Predictions of a model fitted to DFT for materials that may not exist (not calculations):

* amorphous SiO2/HfO2 gate stack with 75% Ba–25% Gd oxide dipole layer: ML-r²SCAN (remark: a learned potential made the glass; this method failed a lab check; the HfO2 is largely crystalline) threshold shift -1.159 V
* amorphous SiO2/HfO2 with an oxide layer of 75% Ta and 25% Ba: ML-r²SCAN (remark: a learned potential made the glass; this method failed a lab check; the HfO2 is largely crystalline) threshold shift -0.550 V
* amorphous SiO2/HfO2 gate stack with 75% V–25% Ra oxide dipole layer: ML-r²SCAN (remark: a learned potential made the glass; this method failed a lab check; the HfO2 is largely crystalline) threshold shift -0.601 V
* amorphous SiO2/HfO2 gate stack with 75% Al–25% B oxide dipole layer: ML-r²SCAN (remark: a learned potential made the glass; this method failed a lab check; the HfO2 is largely crystalline) threshold shift 0.136 V
* amorphous SiO2/HfO2 with an oxide layer of 75% Na and 25% Ta: ML-r²SCAN (remark: a learned potential made the glass; this method failed a lab check; the HfO2 is largely crystalline) threshold shift -1.332 V
* amorphous SiO2/HfO2 gate stack with 75% Mo–25% Al oxide dipole layer: ML-r²SCAN (remark: a learned potential made the glass; this method failed a lab check; the HfO2 is largely crystalline) threshold shift -0.076 V
* amorphous SiO2/HfO2 gate stack with 50% B–50% Sm oxide dipole layer: ML-r²SCAN (remark: a learned potential made the glass; this method failed a lab check; the HfO2 is largely crystalline) threshold shift -0.336 V
* amorphous SiO2/HfO2 gate stack with 75% Li–25% Ga oxide dipole layer: ML-r²SCAN (remark: a learned potential made the glass; this method failed a lab check; the HfO2 is largely crystalline) threshold shift -0.702 V
* amorphous SiO2/HfO2 gate stack with 50% Ta–50% Na oxide dipole layer: ML-r²SCAN (remark: a learned potential made the glass; this method failed a lab check; the HfO2 is largely crystalline) threshold shift -0.989 V
* amorphous SiO2/HfO2 gate stack with 50% Be–50% Ta oxide dipole layer: ML-r²SCAN (remark: a learned potential made the glass; this method failed a lab check; the HfO2 is largely crystalline) threshold shift 0.017 V
* amorphous SiO2/HfO2 gate stack with 50% Ac–50% Ti oxide dipole layer: ML-r²SCAN (remark: a learned potential made the glass; this method failed a lab check; the HfO2 is largely crystalline) threshold shift -0.376 V
* amorphous SiO2/HfO2 gate stack with 75% Zr–25% Bi oxide dipole layer: ML-r²SCAN (remark: a learned potential made the glass; this method failed a lab check; the HfO2 is largely crystalline) threshold shift -0.282 V
* amorphous SiO2/HfO2 gate stack with 75% Zr–25% Nb oxide dipole layer: ML-r²SCAN (remark: a learned potential made the glass; this method failed a lab check; the HfO2 is largely crystalline) threshold shift -0.087 V
* amorphous SiO2/HfO2 gate stack with 50% Ag–50% Y oxide dipole layer: ML-r²SCAN (remark: a learned potential made the glass; this method failed a lab check; the HfO2 is largely crystalline) threshold shift -0.855 V
* amorphous SiO2/HfO2 gate stack with 75% Al–25% Ra oxide dipole layer: ML-r²SCAN (remark: a learned potential made the glass; this method failed a lab check; the HfO2 is largely crystalline) threshold shift -0.332 V
* amorphous SiO2/HfO2 with an oxide layer of 50% Tc and 50% Gd: ML-r²SCAN (remark: a learned potential made the glass; this method failed a lab check; the HfO2 is largely crystalline) threshold shift -0.310 V
* amorphous SiO2/HfO2 gate stack with 75% Sr–25% V oxide dipole layer: ML-r²SCAN (remark: a learned potential made the glass; this method failed a lab check; the HfO2 is largely crystalline) threshold shift -0.917 V
* amorphous SiO2/HfO2 gate stack with 50% Ca–50% Ga oxide dipole layer: ML-r²SCAN (remark: a learned potential made the glass; this method failed a lab check; the HfO2 is largely crystalline) threshold shift -0.456 V
* amorphous SiO2/HfO2 gate stack with 50% Ge–50% Sr oxide dipole layer: ML-r²SCAN (remark: a learned potential made the glass; this method failed a lab check; the HfO2 is largely crystalline) threshold shift -0.633 V
* a-SiO2/a-HfO2 heterostructure with a ternary oxide interlayer of 50 cation% La and 50 cation% Zr at a cation sheet density of 10.9×10¹⁴ cm⁻²: ML-r²SCAN (remark: a learned potential made the glass; this method failed a lab check; the HfO2 is largely crystalline) threshold shift -0.400 V
* amorphous SiO2/HfO2 with an oxide layer of Zr: ML-r²SCAN (remark: a learned potential made the glass; this method failed a lab check; the HfO2 is largely crystalline) threshold shift -0.091 V
* amorphous SiO2/HfO2 with an oxide layer of 75% Na and 25% Ga: ML-r²SCAN (remark: a learned potential made the glass; this method failed a lab check; the HfO2 is largely crystalline) threshold shift -1.212 V
* amorphous SiO2/HfO2 gate stack with 75% Nb–25% Ac oxide dipole layer: ML-r²SCAN (remark: a learned potential made the glass; this method failed a lab check; the HfO2 is largely crystalline) threshold shift -0.288 V
* amorphous SiO2/HfO2 gate stack with 50% Sr–50% Ti oxide dipole layer: ML-r²SCAN (remark: a learned potential made the glass; this method failed a lab check; the HfO2 is largely crystalline) threshold shift -0.628 V
* amorphous SiO2/HfO2 gate stack with 50% In–50% Mg oxide dipole layer: ML-r²SCAN (remark: a learned potential made the glass; this method failed a lab check; the HfO2 is largely crystalline) threshold shift -0.270 V
* amorphous SiO2/HfO2 gate stack with 75% Ta–25% V oxide dipole layer: ML-r²SCAN (remark: a learned potential made the glass; this method failed a lab check; the HfO2 is largely crystalline) threshold shift -0.285 V
* amorphous SiO2/HfO2 with an oxide layer of Tl: ML-r²SCAN (remark: a learned potential made the glass; this method failed a lab check; the HfO2 is largely crystalline) threshold shift -1.157 V
* amorphous SiO2/HfO2 gate stack with 75% Ca–25% Ga oxide dipole layer: ML-r²SCAN (remark: a learned potential made the glass; this method failed a lab check; the HfO2 is largely crystalline) threshold shift -0.661 V
* amorphous SiO2/HfO2 with an oxide layer of 75% Ra and 25% Ce: ML-r²SCAN (remark: a learned potential made the glass; this method failed a lab check; the HfO2 is largely crystalline) threshold shift -0.909 V
* amorphous SiO2/HfO2 gate stack with 75% W–25% Nb oxide dipole layer: ML-r²SCAN (remark: a learned potential made the glass; this method failed a lab check; the HfO2 is largely crystalline) threshold shift -0.204 V
* amorphous SiO2/HfO2 with an oxide layer of 75% P and 25% B: ML-r²SCAN (remark: a learned potential made the glass; this method failed a lab check; the HfO2 is largely crystalline) threshold shift -0.428 V
* AcO_x-inserted amorphous SiO2/HfO2: ML-r²SCAN (remark: a learned potential made the glass; this method failed a lab check; the HfO2 is largely crystalline) threshold shift -0.599 V